Machine-learning estimates, not calculations

cubic MgAg(110)/cubic BeS(100) junction / surrogate r2SCAN+rVV10 (remark: this method failed a lab check: work of separation) / work per unit area to separate the interface into two free surfaces: 1.09 J/m²
P4/mbm Hf3Si2(100) on I-42d CuInS2(101) / surrogate r2SCAN+rVV10 (remark: this method failed a lab check: work of separation) / work per unit area to separate the interface into two free surfaces: 2.68 J/m²
tetragonal MoO2(100)/cubic VTc(110) junction / surrogate r2SCAN+rVV10 / work per unit area to separate the interface into two free surfaces: 3.45 J/m²
hexagonal Re(0001)/cubic Lu2Ti2O7(110) junction / surrogate r2SCAN+rVV10 (remark: this method failed a lab check: work of separation) / work per unit area to separate the interface into two free surfaces: 1.19 J/m²
Cmc21 Ag5SbS4(110) on I41/amd ThCl4(100) / surrogate r2SCAN+rVV10 / work per unit area to separate the interface into two free surfaces: 0.46 J/m²
trigonal SrZn2As2(10-11)/tetragonal AgLaOS(001) junction / surrogate r2SCAN+rVV10 / work per unit area to separate the interface into two free surfaces: 1.34 J/m²
cubic TmAu(100)/cubic NiAl(110) junction / surrogate r2SCAN+rVV10 / work per unit area to separate the interface into two free surfaces: 2.94 J/m²
Na(110) deposited on Ta-terminated tungsten carbide-type TaN(10−11) / surrogate r2SCAN+rVV10 (remark: this method has passed no lab check, and failed one on pairs that react) / reversible work per unit area to separate the interface into two free surfaces: 1.34 J/m²
tetragonal Ba2CaWO6(101)/monoclinic NiPS3(001) junction / surrogate r2SCAN+rVV10 / work per unit area to separate the interface into two free surfaces: 0.61 J/m²
cubic KMnF3(100)/orthorhombic Sr3Sn2O7(100) junction / surrogate r2SCAN+rVV10 / work per unit area to separate the interface into two free surfaces: 2.14 J/m²
rhombohedral Bi2Te3(0001)/orthorhombic Pb2OClF(111) junction / surrogate r2SCAN+rVV10 / work per unit area to separate the interface into two free surfaces: 0.25 J/m²
orthorhombic Pd2B(101)/orthorhombic LaFeO3(100) junction / surrogate r2SCAN+rVV10 (remark: this method failed a lab check: work of separation) / work per unit area to separate the interface into two free surfaces: 1.12 J/m²